Task: estimate the ML-HSE06 hybrid DFT result for N on S's site in Cu3VS4 (P-43m) (remark: further charges may be stable).
Answer: E(0/-1) - E_VBM 0.60 eV

Task: estimate the ML-DD-RSH-CAM result for Zn on In's site in Cu2InAlS4 (I-42m) (remark: further charges may be stable).
Answer: E(0/-1) - E_VBM 0.68 eV

Task: estimate the ML-HSE06 hybrid DFT result for Al vacancy in Pb2BiAlS5 (Cmc21) (remark: further charges may be stable).
Answer: E(0/-1) - E_VBM 0.43 eV

Q: What does ML-r2SCAN with HSE06 band edges give for C on P's site in Sr3Al2P4 (C2/c) (remark: further charges may be stable)?
A: The E(0/-1) - E_VBM is 0.45 eV.